Properties predicted by machine learning for real and hypothetical materials (not first-principles results):

amorphous Si41Ba35Al24 oxynitride with 24% N; ML-DFT-r2SCAN (remark: a learned potential made the glass); DC dielectric constant 10.7
amorphous Ir64Ni22Nb14; ML-DFT-r2SCAN (remark: a learned potential made the glass); mass density ρm 15.54 g/cm^3
crystalline VWN₂–amorphous alumina interface, interfacial oxygen 2 nm⁻²; ML-DFT-r2SCAN (remark: a learned potential made the glass; this method failed a lab check); Φm,eff 4.30 eV
lanthanum niobate (No. 15), Th_La defect; ML-r2SCAN with HSE06 band edges (remark: further charges may be stable); E(+1/0) - E_VBM 4.38 eV
iron(III) tellurite(123̄0) surface (No. 176), from the bulk band edges; ML-DFT-HSE06; E_vac − E_VBM 7.24 eV
cubic yttrium oxide (110)/tetragonal germanium dioxide (110) heterojunction; ML-r2SCAN+rVV10 with HSE06 band edges; ΔEv (film relative to the substrate) 0.67 eV
Co₂CuPt₂Cl₁₄ (No. 12); ML-r2SCAN+U+rVV10; estimated energy gap 0.76 eV
scandium(0001) on top of lanthanum scandate (100); ML-r2SCAN+rVV10 (remark: this method failed a lab check); interfacial work of separation 2.07 J/m^2
FeAu₂RhO₄ (No. 59); ML-r2SCAN+U; estimated energy gap 0.60 eV
BiTi₈O₇ (No. 65); ML-r2SCAN+rVV10; bulk modulus B0 172 GPa
a-Ga₁₁Si₃₁Te₁₁Se₄₇; ML-DFT-HSE06 (remark: a learned potential made the glass); estimated band gap (tail states excluded) 2.40 eV
Ba6Bi3O2 (I4/mmm); ML-r2SCAN+rVV10; plasma frequency 1.67 eV